Surrogate-model predictions

Mn on Al's site next to a vacancy of N in wurtzite AlN (P63mc) was studied in ML-HSE06 (remark: shallow levels aren't counted), where its (+/0) defect level above the top of the valence band equals 1.74 eV.

A Mg atom occupying a Si lattice site neighboring a Se atom occupying an O lattice site (Mg_Si–Se_O) in quartz (SiO2) (P3_221) was studied in ML-HSE06 (remark: shallow levels aren't counted), where its (−/2−) defect level above the top of the valence band equals 4.74 eV.

A Si atom occupying an O lattice site neighboring a Zr atom occupying a Hf lattice site (Si_O–Zr_Hf) in monoclinic HfO2 (P2_1/c) was studied in ML-predicted HSE06 (remark: shallow levels aren't counted), where its (6+/4+) defect level above the top of the valence band equals 2.04 eV.

Within ML-predicted HSE06, a C atom occupying a N lattice site neighboring a Li interstitial (C_N–Li_i) in beta-Si3N4 (P6_3/m) (remark: shallow levels aren't counted) is found to have a (0/2−) defect level above the top of the valence band of 5.36 eV.